{"compound": "Sr3Pd2Sb3", "space_group": "Cmcm", "method": "ML-r²SCAN+rVV10", "absorption cross section per unit volume of a small sphere in water from 400 to 700 nm [μm²/μm³]": 15}
{"compound": "Ti2AgAl3", "space_group": "P63/mmc", "method": "ML-DFT-r2SCAN", "absorption cross section per unit volume of a small sphere in water from 400 to 700 nm [μm²/μm³]": 16}
{"compound": "Y₂CuGa₃", "space_group": "Fmmm", "method": "ML-DFT-r2SCAN", "absorption cross section per unit volume of a small sphere in water from 400 to 700 nm [μm²/μm³]": 19}
{"compound": "Nb₅SnGe₂", "space_group": "I4/mcm", "method": "ML-DFT-r2SCAN", "absorption cross section per unit volume of a small sphere in water from 400 to 700 nm [μm²/μm³]": 13}
{"compound": "Ac₃Au₄Al", "space_group": "P4/mmm", "method": "ML-DFT-r2SCAN", "absorption cross section per unit volume of a small sphere in water from 400 to 700 nm [μm²/μm³]": 27}
{"compound": "RbCo₃Ga₂", "space_group": "P6/mmm", "method": "ML-DFT-r2SCAN", "absorption cross section per unit volume of a small sphere in water from 400 to 700 nm [μm²/μm³]": 19}
{"compound": "Al₉Cu₄₁SiNi", "space_group": "P2/m", "method": "ML-DFT-r2SCAN", "absorption cross section per unit volume of a small sphere in water from 400 to 700 nm [μm²/μm³]": 24}
{"compound": "La₁₅Ta₂Zn₁₅Re₃", "space_group": "P4mm", "method": "ML-DFT-r2SCAN", "absorption cross section per unit volume of a small sphere in water from 400 to 700 nm [μm²/μm³]": 16}
{"compound": "Ag₈As₂Pt₁₉", "space_group": "P4/m", "method": "ML-DFT-r2SCAN", "absorption cross section per unit volume of a small sphere in water from 400 to 700 nm [μm²/μm³]": 16}
{"compound": "LaNi₂Ga₃", "space_group": "P6/mmm", "method": "ML-DFT-r2SCAN", "absorption cross section per unit volume of a small sphere in water from 400 to 700 nm [μm²/μm³]": 17}
{"compound": "Si₃As₂Se₃", "space_group": "R3̄m", "method": "ML-r²SCAN+rVV10", "absorption cross section per unit volume of a small sphere in water from 400 to 700 nm [μm²/μm³]": 7.6}
{"compound": "TaVIn₂Co₂Pd₉", "space_group": "P4/mmm", "method": "ML-DFT-r2SCAN", "absorption cross section per unit volume of a small sphere in water from 400 to 700 nm [μm²/μm³]": 13}
{"compound": "CaCuZnCd₂", "space_group": "P4/nmm", "method": "ML-DFT-r2SCAN", "absorption cross section per unit volume of a small sphere in water from 400 to 700 nm [μm²/μm³]": 26}
{"compound": "PrNi2P2", "space_group": "I4/mmm", "method": "ML-DFT-r2SCAN", "absorption cross section per unit volume of a small sphere in water from 400 to 700 nm [μm²/μm³]": 20}
{"compound": "Ba4Pr2In2Si", "space_group": "P4/mmm", "method": "ML-DFT-r2SCAN", "absorption cross section per unit volume of a small sphere in water from 400 to 700 nm [μm²/μm³]": 23}
{"compound": "Pd6GeSb2", "space_group": "P-62m", "method": "ML-r²SCAN+rVV10", "absorption cross section per unit volume of a small sphere in water from 400 to 700 nm [μm²/μm³]": 17}
{"compound": "Ti₂TeC", "space_group": "P6₃/mmc", "method": "ML-DFT-r2SCAN", "absorption cross section per unit volume of a small sphere in water from 400 to 700 nm [μm²/μm³]": 15}
{"compound": "La₂YNi₂", "space_group": "Cmmm", "method": "ML-DFT-r2SCAN", "absorption cross section per unit volume of a small sphere in water from 400 to 700 nm [μm²/μm³]": 16}
{"compound": "TmTi3Mo3Se8", "space_group": "Fmmm", "method": "ML-r²SCAN+rVV10", "absorption cross section per unit volume of a small sphere in water from 400 to 700 nm [μm²/μm³]": 12}
{"compound": "Sr₂ZnSn₇", "space_group": "P4̄m2", "method": "ML-DFT-r2SCAN", "absorption cross section per unit volume of a small sphere in water from 400 to 700 nm [μm²/μm³]": 12}
{"compound": "Mo₃Zn₃C", "space_group": "Fd3̄m", "method": "ML-DFT-r2SCAN", "absorption cross section per unit volume of a small sphere in water from 400 to 700 nm [μm²/μm³]": 11}
{"compound": "CaRh2Sn2", "space_group": "P4/nmm", "method": "ML-DFT-r2SCAN", "absorption cross section per unit volume of a small sphere in water from 400 to 700 nm [μm²/μm³]": 28}
{"compound": "Ni3Ga", "space_group": "P4/m", "method": "ML-DFT-r2SCAN", "absorption cross section per unit volume of a small sphere in water from 400 to 700 nm [μm²/μm³]": 18}
{"compound": "CuNb₄S₈", "space_group": "F4̄3m", "method": "ML-DFT-r2SCAN", "absorption cross section per unit volume of a small sphere in water from 400 to 700 nm [μm²/μm³]": 11}